Predictions of a model fitted to DFT for materials that may not exist (not calculations).

We ran ML-DFT-r2SCAN on orthorhombic V₄Zn₂CN (#59) and found that its shear modulus is 118 GPa. We ran ML-DFT-r2SCAN on trigonal AgPd₃Al₈ intermetallic (#156) and found that its plasma frequency is 4.66 eV. When RhC2Zn9 (I4/mmm) is calculated with ML-DFT-r2SCAN, the shear modulus is 57 GPa. We ran ML-DFT-r2SCAN on crystalline HfNbC₂ on an a-ZrO₂ substrate (remark: a learned potential made the glass) and found that its unrelaxed work of separation is 2.04 J/m².